Machine-learning estimates, not calculations

| compound | method | remark | work of separation [J/m²] |
|---|---|---|---|
| C2/m Ni3Sn4(001) on Pa-3 PdAs2(100) | ML-r²SCAN+rVV10 | - | 1.6 |
| Na3AgO2 (001) covered by Cu2WS4 (001) | ML-r²SCAN+rVV10 | - | 0.4 |
| Ca (001)/Na2O (110) interface | ML-r²SCAN+rVV10 | this method failed a lab check: a work of adhesion's change between two substrates | 1 |
| TeO2 (101) covered by ZrN (100) | ML-r²SCAN+rVV10 | this method failed a lab check: work of separation | 2.4 |